These calculated values have been blurred a little, so none is exact

| crystal | symmetry | case | theory | complex binding energy for total charge +2 [eV] |
|---|---|---|---|---|
| monoclinic HfO2 | P21/c | strontium atom occupying a hafnium site beside sulfur on the oxygen site | approximate HSE06 | 3.13 |